1. Cr2K2O6Sn (space group C2/m, #12): ML-hybrid DFT (HSE06) estimated band gap 4.8 eV
2. Bi3O22Rh3Sc3Y3 (space group Pn-3, #201): ML-hybrid DFT (HSE06) estimated band gap 1.0 eV
3. CaGa3LaO7 (space group Cmm2, #35): ML-hybrid DFT (HSE06) estimated band gap 5.0 eV
4. Ba8Li6Pa2SSe15 (space group Pnma, #62): ML-hybrid DFT (HSE06) estimated band gap 2.5 eV
5. Cl8Cs2H4PaPtRb2 (space group C2/m, #12): ML-hybrid DFT (HSE06) estimated band gap 2.7 eV
6. OSe4Zn5 (space group I-4, #82): ML-DD-RSH-CAM with spin-orbit coupling estimated band gap 2.4 eV
7. AsNOTh2 (space group I-4m2, #119): ML-hybrid DFT (HSE06) estimated band gap 1.3 eV
8. CoF12O4S2Sb2 (space group P-1, #2): ML-hybrid DFT (HSE06) estimated band gap 4.4 eV
9. ordered CeSe0.8S1.2 (space group P21, #4): ML-hybrid DFT (HSE06) estimated band gap 0.8 eV
10. Cs2FSb (space group I4mm, #107): ML-hybrid DFT (HSE06) estimated band gap 1.3 eV
11. K4SrI6 (space group R-3c): ML-hybrid DFT (HSE06) estimated band gap 4.9 eV
12. Be13LiLuPt3 (space group Imm2, #44): ML-hybrid DFT (HSE06) estimated band gap 0.0 eV
13. Ag2InSe3 (space group Cc): ML-hybrid DFT (HSE06) estimated band gap 0.0 eV
14. Cd3Cl8Na2 (space group C2/m, #12): ML-hybrid DFT (HSE06) estimated band gap 5.1 eV
15. KAl2TlAs4S5O5 (space group P1): ML-hybrid DFT (HSE06) estimated band gap 3.0 eV
16. CeAmPo6 (space group Amm2): ML-hybrid DFT (HSE06) estimated band gap 0.0 eV
17. LiAlTiO4 (space group P4122): ML-DD-r2SCANH estimated band gap 6.4 eV
18. GaSbSe4 (space group C2/m, #12): ML-hybrid DFT (HSE06) estimated band gap 0.0 eV
19. Hg8In2Te (space group P4/mmm): ML-hybrid DFT (HSE06) estimated band gap 0.0 eV
20. AgBa2BiO6 (space group C2/m, #12): ML-DD-r2SCANH with spin-orbit coupling estimated band gap 2.2 eV
21. GeIrO4 (space group Pna21, #33): ML-HSEsol estimated band gap 1.1 eV
22. Cl4O3Rb10 (space group I4/mmm, #139): ML-hybrid DFT (HSE06) estimated band gap 1.8 eV
23. O7Ta2Th (space group C2/m, #12): ML-DD-r2SCANH with spin-orbit coupling estimated band gap 4.9 eV
24. Ba3CoC2F (space group P4/mmm): ML-hybrid DFT (HSE06) estimated band gap 0.0 eV
25. Al2CsKO16Si6 (space group P21, #4): ML-hybrid DFT (HSE06) estimated band gap 6.6 eV
26. NiGa2S4 (nickel thiogallate) (space group C2, #5): ML-G0W0 with spin-orbit coupling estimated band gap 1.9 eV
27. In15LaNa16Se16Te16 (space group C2, #5): ML-HSEsol estimated band gap 2.1 eV
28. O6Pb2SbTm (space group C2/m, #12): ML-hybrid DFT (HSE06) (remark: 4f levels left out) estimated band gap 3.5 eV
29. C6H14N4S2 (space group P-1): ML-hybrid DFT (HSE06) estimated band gap 4.7 eV
30. WB3As5 (space group P63mc): ML-GW (G0W0@r2SCAN) estimated band gap 1.0 eV
31. BaNb2Sb2O9 (space group I4/mmm): ML-hybrid DFT (HSE06) estimated band gap 2.3 eV
32. ordered Zn0.2Mg0.8Te (space group I-4, #82): ML-HSE06 with spin-orbit coupling estimated band gap 2.9 eV